Estimates for ideal, clean interfaces

[estimated r2SCAN+rVV10] Cmcm Pd3Te2(010) on I4/mcm Ni2B(101): separation work = 2.74 J m⁻²
[estimated r2SCAN+rVV10] tetragonal CdSnP2(110)/half-Heusler YPtSb(110) stack: separation work = 1.42 J m⁻²
[estimated r2SCAN+rVV10] Fm-3m YSe(100) on I4/m Ti4O5(001): separation work = 1.21 J m⁻²
[estimated r2SCAN+rVV10] fcc Co(111)/rhombohedral CaCN2(11-20) stack (remark: this method failed a lab check: work of separation): separation work = 0.79 J m⁻²
[estimated r2SCAN+rVV10] orthorhombic CaZrO3(001)/cubic Si(100) stack: separation work = 1.56 J m⁻²
[estimated r2SCAN+rVV10] tetragonal Nb5Si3(110)/cubic ScNiSb(110) stack (remark: this method failed a lab check: work of separation): separation work = 2.76 J m⁻²
[estimated r2SCAN+rVV10] hexagonal YGa2(0001)/hexagonal CuS(0001) stack: separation work = 3.98 J m⁻²
[estimated r2SCAN+rVV10] rutile RuO2(101)/monoclinic Pd7Se2(001) stack: separation work = 1.53 J m⁻²
[estimated r2SCAN+rVV10] hexagonal Dy(10-10)/cubic RbF(100) stack (remark: this method failed a lab check: work of separation): separation work = 0.56 J m⁻²
[estimated r2SCAN+rVV10] tetragonal BaCu2O2(001)/rhombohedral NaYS2(10-14) stack: separation work = 1.53 J m⁻²
[estimated r2SCAN+rVV10] bcc Ta(110)/orthorhombic perovskite NaMgF3(001) stack (remark: this method failed a lab check: work of separation): separation work = 0.83 J m⁻²
[estimated r2SCAN+rVV10] Fm-3m ThSe(100) on Pm-3m LaB6(111): separation work = 1.52 J m⁻²
[estimated r2SCAN+rVV10] Pm-3m Ti3AlC(100) on Im-3m Na(110): separation work = 1.05 J m⁻²
[estimated r2SCAN+rVV10] Re(0001) coating on β-NaFeO2-type LiGaO2(100) (remark: this method failed a lab check: a work of adhesion's change between two substrates): ideal work of separation (W_sep) = 1.97 J m⁻²
[estimated r2SCAN+rVV10] Pbcn Mo2C(010) on P-3m1 Hf2N2S(01-11) (remark: this method failed a lab check: work of separation): separation work = 2.73 J m⁻²
[estimated r2SCAN+rVV10] Cu(111) coating on TiSi2(010) (C54 type) (remark: this method has passed no lab check, and failed one on pairs that react): ideal work of separation (W_sep) = 3.02 J m⁻²
[estimated r2SCAN+rVV10] rhombohedral AlF3(11-20)/tetragonal AlGaAs2(100) [zincblende (110)] stack: separation work = 0.76 J m⁻²
[estimated r2SCAN+rVV10] Fm-3m CaF2(110) on P4/nmm SnO(001): separation work = 0.29 J m⁻²
[estimated r2SCAN+rVV10] hexagonal YB2(10-11)/CrB-type NiB(010) stack: separation work = 2.8 J m⁻²
[estimated r2SCAN+rVV10] Sr(001) coating on molybdenum disilicide-type MoSi2(001) (remark: this method has passed no lab check, and failed one on pairs that react): ideal work of separation (W_sep) = 2.08 J m⁻²
[estimated r2SCAN+rVV10] fcc Al(111)/trigonal GaPO4(10-12) stack (remark: this method failed a lab check: work of separation): separation work = 1.66 J m⁻²
[estimated r2SCAN+rVV10] Pm-3n Nb3Te(100) on P4/mbm Hf3Ge2(100): separation work = 3.96 J m⁻²
[estimated r2SCAN+rVV10] AlB2-type ThNi2(10-10)/cubic K2PtCl6(110) stack (remark: this method failed a lab check: work of separation): separation work = 2.48 J m⁻²
[estimated r2SCAN+rVV10] sulvanite-type Cu3TaTe4(110)/cubic Ge(110) stack: separation work = 0.97 J m⁻²
[estimated r2SCAN+rVV10] orthorhombic Ag3Sn(001)/cubic ScAl3(111) stack: separation work = 1.94 J m⁻²
[estimated r2SCAN+rVV10] ferroelectric orthorhombic ZrO2(100)/hexagonal ZnO(10-10) stack: separation work = 1.82 J m⁻²
[estimated r2SCAN+rVV10] orthorhombic Ir2Si(001)/fcc Rh(100) stack: separation work = 4.69 J m⁻²
[estimated r2SCAN+rVV10] orthorhombic TlF(100)/orthorhombic CaTiO3(001) stack: separation work = 0.35 J m⁻²
[estimated r2SCAN+rVV10] B2 HoMg(100)/tetragonal MnIr(112) stack: separation work = 3.63 J m⁻²
[estimated r2SCAN+rVV10] Pbcn V2C(110) on P63/mmc TaS2(0001): separation work = 3.09 J m⁻²
[estimated r2SCAN+rVV10] hexagonal Ru7B3(10-10)/cubic ThN(100) stack: separation work = 3.83 J m⁻²
[estimated r2SCAN+rVV10] R-3c AlF3(10-14) on C2/c SrGa4O7(001): separation work = 1.62 J m⁻²